La$_2$Mg$_3$Zn$_5$ [Ibam, No. 72] by ML-r²SCAN → bare Drude plasma energy 3.47 eV
SrFe$_2$Ni$_3$SnMo$_2$ [Pmm2, No. 25] by ML-r²SCAN → Curie-Weiss temperature θ$_{CW}$ 144 K
Mg5In2Ni [Immm] by ML-r²SCAN → imaginary part of the dielectric constant at a wavelength of 633 nm 27.5
GaAlTe$_3$ [Cc, No. 9] by ML-HSE06 → volumetric mass density 4.89 g/cm^3
YMg$_2$Ag$_3$ [P$\bar{3}$m1, No. 164] by ML-r²SCAN → ε$_2$ at 2 eV excluding the intraband (Drude) term 8.6
Tc$_4$Os$_4$CN [R$\bar{3}$m, No. 166] by ML-r²SCAN → density of states at the Fermi level 0.529 per eV per atom
MoO$_2$(001) [P4$_2$/mnm]/BaNbO$_3$(100) [Pm$\bar{3}$m] interface by ML-r2SCAN+rVV10 → contact potential difference Φ(film) − Φ(substrate) 1.92 eV
C$_{14}$H$_9$BrN$_4$O [C2/m, No. 12] by ML-r2SCAN+rVV10 → splitting between the lowest and second-lowest conduction bands 0.04 eV
Y$_3$NiIn$_5$ [P$\bar{6}$2m, No. 189] by ML-r²SCAN → rms Fermi velocity ⟨v_F²⟩^(1/2) 4.58 ×10⁵ m/s
Fe$_9$Sn$_2$Ir$_3$Rh$_4$ [P$\bar{6}$, No. 174] by ML-r²SCAN → magnitude of the spin polarization at the Fermi level 42.0 %
InAlSnO$_4$ [P2$_1$/c, No. 14] by ML-r2SCAN shifted to the HSE06 gap → predicted onset–gap separation (E$_{onset}$ − E$_{gap}$) 0.355 eV
Sr2ThF8 [I4/mmm] by ML-r²SCAN → bandgap (r2SCAN, SOC not included) 7.61 eV